# Neural-network predictions for possibly hypothetical materials

Task: estimate the ML-r2SCAN+rVV10 result for NiAl(111) (Pm-3m)/RhSi(110) (P213), fit 3 (remark: this method failed a lab check).
Answer: interfacial work of separation 3.51 J/m²

Task: estimate the ML-r2SCAN+rVV10 result for the interface between Ag(001) and MgTiO3(10−14) (remark: this method failed a lab check).
Answer: interfacial work of separation 0.73 J/m²